1. NaBaZrSbO6 (space group F-43m), (1 1 0) surface plane: ML-r²SCAN valence band maximum below the vacuum level 6.31 eV
2. La10Ge3Te3 (space group P-62m): ML-r²SCAN shear modulus of elasticity 28.7 GPa
3. HfS2 (space group P-3m1), Au-on-Hf substitution (Au_Hf): ML-HSE06 (remark: further charges may be stable) (0/-1) charge transition level above the VBM 0.61 eV
4. Fe0.31Co0.27Ti0.23B0.19 amorphous alloy: ML-r²SCAN (remark: a learned potential made the glass) formation energy per atom (E_form) -0.13 eV/atom
5. FeIrGe (space group P4/nmm), (0 0 1) surface plane: ML-r²SCAN E_vac − E_F 4.64 eV
6. a-Al0.78Si0.15B0.07O1.57: ML-r2SCAN with HSE06's shift (remark: a learned potential made the glass; this method failed a lab check) estimated Tauc gap 5.89 eV
7. cubic MgS(100)/hexagonal ZnO(11-20) heterojunction, coincidence cell 4: ML-r2SCAN+rVV10 with HSE06 band edges valence band offset E_v(film) − E_v(substrate) 0.75 eV
8. ZrGeAs (space group Pnma): ML-r²SCAN ħω_p 3.67 eV
9. Mn2Pd3Au4 (space group C2/m): ML-r²SCAN B_0 153 GPa
10. YIn3/F-terminated diamond(110) Schottky contact: ML-r²SCAN interface energy per unit area -4.44 J/m2
11. TiO2(110) (rutile structure) covered by Co(0001): ML-r2SCAN+rVV10 (remark: this method failed a lab check) interface separation energy 1.41 J/m2
12. YScPtZn (space group Amm2): ML-r²SCAN formation enthalpy -0.84 eV/atom
13. Ta4V3PO20 (space group P4/n): ML-HSE06 high-frequency dielectric constant ε_∞ 4.44
14. fcc Pd, dilute-limit Sc incorporation: ML-r²SCAN solution energy relative to the elemental solute -3.69 eV
15. SbAsAu2O8 (space group P21/m), (100) surface, from the bulk band edges: ML-HSE06 valence band maximum below the vacuum level 8.66 eV
16. a-La0.96Si0.04O1.52: ML-r2SCAN+rVV10 (remark: a learned potential made the glass) gravimetric density 6.13 g/cm³
17. CdSe0.1875Te0.8125/Hg0.375Cd0.625S0.3125Te0.6875 on CdTe(001): ML-HSE06 + spin-orbit coupling (remark: this method failed a lab check) conduction band offset E_c(second layer) − E_c(first layer) -0.52 eV
18. La2Al5BiO12 (space group Cmmm): ML-r2SCAN, without spin-orbit coupling, over all directions electron effective mass 0.97 m0
19. KBaTiMoO6 (space group F-43m): ML-r²SCAN estimated band gap E_g 0.00 eV
20. LaGa0.25Sc0.75O3–BiScO3 heterointerface, strained to YInO3 (001): an ML model of a dielectric-dependent hybrid + spin-orbit coupling (remark: this method failed a lab check) valence band offset E_v(first layer) − E_v(second layer) -0.90 eV
21. Nb4SnC2Sb (space group P-3): ML-PBEsol B_0 174 GPa
22. Ta(110) on La2SiO5(−101) (X1 oxyorthosilicate structure): ML-r2SCAN+rVV10 with HSE06 band edges E_c − E_F at the interface 2.02 eV
23. hexagonal BN(0001)/tetragonal Sr2TiO4(110): ML-r2SCAN+rVV10 (remark: this method failed a lab check) work of separation per unit area 0.39 J/m2
24. Mn3GePd10 (space group Pm), (1 0 1) surface plane: ML-r²SCAN E_vac − E_F 4.59 eV